Compound; Space group; Case; Functional; Result
Y6Ag2As3Te; C2/m; -; ML-r2SCAN+rVV10; cohesive energy Ec including the spin-orbit interaction 4.9 eV atom⁻¹
Na3AgH4 (sodium silver hydride); Pmn2_1; -; ML-r2SCAN; compressional wave velocity 4.0 km s⁻¹
Nb4MgC2 (niobium magnesium carbide); Cmcm; -; ML-r2SCAN; elastic stiffness constant C11 323 GPa
AcCdIn intermetallic; P6_3mc; -; ML-r2SCAN; mean vibrational frequency 85 cm^-1
Na2Al(CO3)(PO4); P2_1/m; -; ML-r2SCAN; splitting between the lowest and second-lowest conduction bands 1.0 eV
KLu2CuO4 (potassium lutetium copper oxide); P-3m1; -; ML-r2SCAN shifted to the HSE06 gap; direct absorption edge (α = 1 μm⁻¹) 4.5 eV
V3ZnNi6P8 (vanadium zinc nickel phosphide); R-3m; -; ML-r2SCAN; real part of the relative permittivity at 633 nm 5
Mg4InAu2; R-3m; -; ML-r2SCAN; lowest-energy plasmon 10 eV
CrGaSb2F12; P-4m2; -; ML-r2SCAN shifted to the HSE06 gap; optical absorption coefficient for vertical transitions at a wavelength of 589 nm 0 per μm
Zr2SbP; P63/mmc; -; ML-r2SCAN; Im ε_inter at ħω = 5 eV 9
CsTaSeS2; Cmc2_1; Ni incorporated on the S sublattice (Ni_S); ML-r2SCAN, against HSE06's band edges; min(ET − EV, EC − ET) for the deepest defect level 0.5 eV
Ba2CBi; Cc; -; ML-r2SCAN; electronic polarisability 27 Å³ per formula unit